Machine-learning estimates, not calculations

PtCoO2(11-20)/aluminum antimonide (100) by ML-predicted r2SCAN+rVV10 (remark: this method failed a lab check: work of separation) → interfacial work of separation 1.91 J/m²
HoRh(100)/MgSe2(100) by ML-predicted r2SCAN+rVV10 (remark: this method failed a lab check: work of separation) → interfacial work of separation 2.89 J/m²
platinum tetrafluoride (110)/tellurium dioxide (110) by ML-predicted r2SCAN+rVV10 → interfacial work of separation 0.97 J/m²
ruthenium dioxide (110)/lithium hydride (100) by ML-predicted r2SCAN+rVV10 (remark: this method failed a lab check: work of separation) → interfacial work of separation 1.88 J/m²
Ca3BiN(110)/lanthanum oxyfluoride (001) by ML-predicted r2SCAN+rVV10 → interfacial work of separation 0.86 J/m²
yttrium antimonide (100)/molybdenum mononitride (10-10) by ML-predicted r2SCAN+rVV10 → interfacial work of separation 1.69 J/m²
P-6m2 LiPd(0001) on P63/mcm Ti5Si3(0001) by ML-predicted r2SCAN+rVV10 → interfacial work of separation 3.8 J/m²
Pm-3n V3Ge(111) on R-3m RbTmO2(0001) by ML-predicted r2SCAN+rVV10 (remark: this method failed a lab check: work of separation) → interfacial work of separation 0.47 J/m²
P-3m1 PtSe2(0001) on P63/mmc Pm(0001) by ML-predicted r2SCAN+rVV10 → interfacial work of separation 2.6 J/m²
barium sulfide (100)/calcium magnesium nitride (0001) by ML-predicted r2SCAN+rVV10 → interfacial work of separation 0.57 J/m²
zinc gallate (100)/lithium chloride (100) by ML-predicted r2SCAN+rVV10 → interfacial work of separation 0.78 J/m²
zirconium carbide (100)/lanthanum vanadate (010) by ML-predicted r2SCAN+rVV10 (remark: this method failed a lab check: work of separation) → interfacial work of separation 1.3 J/m²
Fm-3m Co2FeSi(110) on F-43m GaN(110) by ML-predicted r2SCAN+rVV10 (remark: this method failed a lab check: work of separation) → interfacial work of separation 2.44 J/m²
ScAl3C3(0001)/zinc oxide (0001)B by ML-predicted r2SCAN+rVV10 → interfacial work of separation 3.72 J/m²
Ir2Si(010)/zinc metatitanate (10-14) by ML-predicted r2SCAN+rVV10 (remark: this method failed a lab check: work of separation) → interfacial work of separation 1.28 J/m²
Os(0001) on Si-ended V3Si(111) (A15 structure) by ML-predicted r2SCAN+rVV10 (remark: this method has passed no lab check, and failed one on pairs that react) → interfacial work of separation 4.77 J/m²